Machine-learning estimates, not calculations

Pd$_4$S(100)/Ag(111) was studied in ML-r2SCAN+rVV10, where its work of separation W$_{sep}$ equals 2.88 J m⁻². Within ML-r2SCAN+rVV10, CoSn(0001)/LaNi$_2$(111) is found to have a work of separation W$_{sep}$ of 3.38 J m⁻².